FeSb/a-ZrO2 interface by ML-r2SCAN (remark: a learned potential made the glass) -> unrelaxed work of separation 0.26 J/m²
largely disordered NbRu/a-Al2O3 interface, with 2 interfacial O atoms per nm² by ML-r2SCAN (remark: a learned potential made the glass) -> unrelaxed work of separation 2.91 J/m²
InTi on amorphous ZrO2 by ML-r2SCAN (remark: a learned potential made the glass) -> unrelaxed work of separation 2.12 J/m²
IrW/a-ZrO2 interface by ML-r2SCAN (remark: a learned potential made the glass) -> unrelaxed work of separation 3.04 J/m²